Estimates for ideal, clean interfaces

[ML-predicted r²SCAN+rVV10] Al3Sc(111) in contact with Ta-terminated ε-TaN-type TaN(0001) (remark: this method has passed no lab check, and failed one on pairs that react): ideal work of separation = 4.44 J/m²
[ML-predicted r²SCAN+rVV10] HgCdTe2(100) [zincblende (110)] grown on SrSnO3(001): ideal work of separation = 0.72 J/m²
[ML-predicted r²SCAN+rVV10] P42/mnm RuO2(110) on Im-3m Fe(110): ideal work of separation = 3.29 J/m²
[ML-predicted r²SCAN+rVV10] P63/mmc NiAs(10-10) on P4mm BaTiO3(210) (remark: this method failed a lab check: work of separation): ideal work of separation = 0.79 J/m²